Approximate values: calculated results with some random noise added.

With approximate HSE06, the metastable (1+/0) charge transition level below the CBM for lithium replacing magnesium neighboring nitrogen replacing oxygen in rock salt MgO is 5.7 eV.
The approximate r2SCAN number for the maximum E_saddle among steps that move the dopant of Cu migration by the vacancy mechanism in W (Im-3m, bcc, on W's site, paired with a vacancy of W) is 0.12 eV.
The approximate r2SCAN vacancy formation energy (VFE) for migration of the Ti(W)–V(W) pair in bcc W (Im3̄m, no. 229) is about 3.81 eV.
For a system consisting of boron replacing carbon neighboring a native carbon interstitial in 4H-SiC (P6₃mc, no. 186) (remark: B_C–C_i(+2) has rearranged away from the named sites; B_C–C_i(+1) has rearranged away from the named sites), the approximate HSE06 (2+/1+) charge transition level above the VBM is 1.62 eV.
